Surrogate-model predictions

NbAs(001) [I41md]/SnSe2(0001) [P-3m1] junction by estimated r2SCAN+rVV10 (remark: this method failed a lab check: work of separation) → work of separation 3.42 J/m²
Zr2Se(010) [Pnnm]/ZrNi3(10-11) [P63/mmc] junction by estimated r2SCAN+rVV10 → work of separation 4.1 J/m²
SrN6(001) [Fddd]/ZnAl2Te4(100) [I-4] junction by estimated r2SCAN+rVV10 → work of separation 0.5 J/m²
V(110) [Im-3m]/RbN3(001) [I4/mcm] junction by estimated r2SCAN+rVV10 (remark: this method failed a lab check: work of separation) → work of separation 2.58 J/m²
Pm-3m CoGa(110) on F-43m InP(110) by estimated r2SCAN+rVV10 (remark: this method failed a lab check: work of separation) → work of separation 1.78 J/m²
NdTe(100) [Fm-3m]/TiSi2(010) [Cmcm] junction by estimated r2SCAN+rVV10 → work of separation 1.78 J/m²
Nb3Ge(110) [Pm-3n]/Co(111) [Fm-3m] junction by estimated r2SCAN+rVV10 → work of separation 3.92 J/m²
Ni2In3(10-10) [P-3m1]/MgTiO3(0001) [R-3] junction by estimated r2SCAN+rVV10 (remark: this method failed a lab check: work of separation) → work of separation 1.15 J/m²
CoB(110) [Pnma]/FeAl3Si2(001) [Pbcn] junction by estimated r2SCAN+rVV10 → work of separation 3.86 J/m²
CuAl2(110) [I4/mcm]/ZrSi2(021) [Cmcm] junction by estimated r2SCAN+rVV10 → work of separation 2.13 J/m²
Co2FeAl(110) [Fm-3m]/SrBi2Ta2O9(100) [Cmc21] junction by estimated r2SCAN+rVV10 (remark: this method failed a lab check: work of separation) → work of separation 1.85 J/m²
Pm-3m AuZn(100) on P41212 Ti5Si4(101) by estimated r2SCAN+rVV10 → work of separation 2.96 J/m²
PdSi(101) [Pnma]/YP(100) [Fm-3m] junction by estimated r2SCAN+rVV10 → work of separation 1.41 J/m²
Cmcm ScSi(111) on Fm-3m Ac(110) by estimated r2SCAN+rVV10 → work of separation 1.49 J/m²
RbSmS2(10-11) [R-3m]/HfS2(0001) [P-3m1] junction by estimated r2SCAN+rVV10 → work of separation 0.24 J/m²
Ta2B(001) [I4/mcm]/CaS(100) [Fm-3m] junction by estimated r2SCAN+rVV10 (remark: this method failed a lab check: work of separation) → work of separation 1.17 J/m²
CuAl(11-2) [C2/m]/NaO(10-10) [P-62m] junction by estimated r2SCAN+rVV10 (remark: this method failed a lab check: work of separation) → work of separation 1.6 J/m²
Ni3S2(10-11) [R32]/Co2MnAl(110) [Fm-3m] junction by estimated r2SCAN+rVV10 → work of separation 2.36 J/m²
SrGa4(103) [I4/mmm]/FeAl6(100) [Cmcm] junction by estimated r2SCAN+rVV10 → work of separation 1.51 J/m²
polar orthorhombic hafnia-type ZrO2(210)/Os(0001) interface by estimated r2SCAN+rVV10 (remark: this method failed a lab check: a work of adhesion's change between two substrates) → work of separation 1.93 J/m²
NbTe2(10-1) [C2/m]/ZrSiS(001) [P4/nmm] junction by estimated r2SCAN+rVV10 → work of separation 0.37 J/m²
YSe(100) [Fm-3m]/TaP(001) [I41md] junction by estimated r2SCAN+rVV10 → work of separation 2.33 J/m²
TiGa3(001) [I4/mmm]/LaAlO3(100) [Pm-3m] junction by estimated r2SCAN+rVV10 (remark: this method failed a lab check: work of separation) → work of separation 2.06 J/m²
Yb(111) [Fm-3m]/MoB2(01-12) [R-3m] junction by estimated r2SCAN+rVV10 → work of separation 2.61 J/m²
NbO(100) [Pm-3m]/BaMoO3(100) [Pm-3m] junction by estimated r2SCAN+rVV10 → work of separation 4.7 J/m²
AlGaAs2(112) [P-4m2] [zincblende (110)]/RuSi(110) [P213] junction by estimated r2SCAN+rVV10 → work of separation 2 J/m²
Cu15Si4(100) [I-43d]/K2UO4(001) [I4/mmm] junction by estimated r2SCAN+rVV10 (remark: this method failed a lab check: work of separation) → work of separation 0.89 J/m²
W2C(101) [Pbcn]/Ir4Si5(100) [P21/m] junction by estimated r2SCAN+rVV10 → work of separation 4.14 J/m²
WO2(100)/Al(001) interface by estimated r2SCAN+rVV10 (remark: this method has passed no lab check, and failed one on pairs that react) → work of separation 2.08 J/m²
Pm-3m NiAl(110) on Pnma TiB(001) by estimated r2SCAN+rVV10 → work of separation 3.53 J/m²
I4/mcm Cr5B3(001) on Fm-3m Rh(100) by estimated r2SCAN+rVV10 → work of separation 6.49 J/m²
I-43d Y2C3(110) on P-1 Te3SeO8(001) by estimated r2SCAN+rVV10 (remark: this method failed a lab check: work of separation) → work of separation 1.54 J/m²